{"formula": "PdGa intermetallic", "sg": "Pnma", "case": "(010)-oriented surface", "xc": "ML-r2SCAN", "Ead of H using r²SCAN [eV]": -0.10}
{"formula": "Sc3Ni2Ga intermetallic", "sg": "P4/mmm", "case": "(112)-oriented surface", "xc": "ML-RPBE", "DFT (RPBE) adsorption energy for H* [eV]": -0.73}